All results below come from a machine-learned surrogate that estimates what the named method would give; none is a calculation or measurement. Some random noise has been added.

Question: For one ruthenium atom in an interstitial position at the buried interface of a-HfO1.22N0.52-covered SiGe(001) (remark: an idealized interface; a learned potential made the glass), what is the interface segregation energy in ML-predicted r2SCAN? Answer: -1.0 eV.
If ML-predicted r2SCAN is used for the W_i defect at the boundary between Si(001) and a film of Nb3Ge (remark: an idealized interface), the resulting best-site segregation energy is about -2.8 eV.
For the platinum interstitial located at the Si(001)/a-Sc0.9Hf0.1O1.55 boundary (remark: an idealized interface; a learned potential made the glass), ML-predicted r2SCAN gives the segregation energy (dopant energy at the best interface site minus that inside the semiconductor) as about -0.1 eV.
For reference, the ML-predicted r2SCAN best-site segregation energy for magnesium on a host lattice site located at the SiGe(110)/Li (bcc) boundary (remark: an idealized interface) is about -1.54 eV.
ML-predicted r2SCAN | a single zirconium interstitial located at the Si(110)/HfGe2 boundary (remark: an idealized interface) | best-site segregation energy | -1.8 eV
For one sodium atom in an interstitial position at an interface site in the Pt7Cu (relaxed from COD 9017665)/Si(110) stack (remark: an idealized interface), the segregation energy (negative when the best interface site is more stable than a site inside the semiconductor) at the ML-predicted r2SCAN level of theory is -1.9 eV.
Modelling indium on a host lattice site at the interface that SiGe(001) forms with LaSi2 (remark: an idealized interface) with ML-predicted r2SCAN, one finds that the dopant segregation energy (best interface site relative to the semiconductor interior, negative if the interface is preferred) is about -1.0 eV.
For the minimum segregation energy (interface minus semiconductor interior, at the most favourable site) for a single gold interstitial at the interface that Ge(111) forms with Sr (remark: an idealized interface), the ML-predicted r2SCAN value is -3.5 eV.
The ML-predicted r2SCAN prediction for the segregation energy (negative when the best interface site is more stable than a site inside the semiconductor) of the vanadium interstitial at the Si(110) face beneath a layer of Mo3Si (remark: an idealized interface) is -2.8 eV.
The ML-predicted r2SCAN result for the interfacial segregation energy (energy at the preferred interface site, taking the semiconductor interior as zero) of the Mo3Ge (A15)/Ge(001) interface with a single sodium interstitial (remark: an idealized interface) is -1.51 eV.
Entry for one nitrogen atom in an interstitial position in the interfacial region of Ag3Sb (relaxed from COD 1510041)/Si(111) (remark: an idealized interface): ML-predicted r2SCAN segregation energy (final minus initial energy as the dopant leaves the semiconductor interior for the best interface site) = -1.48 eV.
If ML-predicted r2SCAN is used for the Mn_i defect at an interface site in the a-Zr0.6Tm0.4O1.54N0.17/Si(001) stack (remark: an idealized interface; a learned potential made the glass), the resulting segregation energy (best interface site versus semiconductor bulk, negative values favour pile-up) is about -3.23 eV.
